Estimated by a model fitted to DFT

compound, space group, case, theory, remark, result
4H-SiC, P63mc, Ba_C-Mg_Si pair, ML-estimated hybrid DFT (HSE06), shallow levels aren't counted, acceptor level (-1/0) above Ev 1.97 eV
monoclinic HfO2, -, K_i-Li_i pair, ML-hybrid DFT (HSE06), -, "association energy (neutral defects, positive = bound) 0.77 eV"
diamond-cubic Ge, Fd-3m, P_Ge-Te_Ge pair, ML-estimated hybrid DFT (HSE06), -, "association energy ((P_Ge-Te_Ge) (q = +1) from P_Ge (q = +1) + Te_Ge (q = +2) + 2 e⁻, positive = bound) 0.33 eV"
CdTe, F-43m, "Ti migration by the vacancy mechanism, zinc-blende, on Cd's site, paired with a vacancy of Cd, charge 0", estimated hybrid DFT (HSE06), -, migration barrier 1.45 eV
α-Al2O3, -, interstitial H complexed with interstitial vanadium, surrogate hybrid DFT (HSE06), shallow levels aren't counted, transition level (+3/+4) below Ec 6.2 eV
zinc-blende GaAs, F-43m, N_As-Ni_i pair, ML-estimated hybrid DFT (HSE06), -, "association energy (neutral defects, positive = bound) 0.29 eV"
β-Ga2O3, C2/m, Al_Ga-Fe_Ga pair, ML-predicted hybrid DFT (HSE06), shallow levels aren't counted, acceptor level (-1/0) above Ev 3.78 eV
diamond cubic Si, -, Bi_Si-Cr_i pair, surrogate hybrid DFT (HSE06), shallow levels aren't counted, double donor level (+1/+2) above Ev 0.53 eV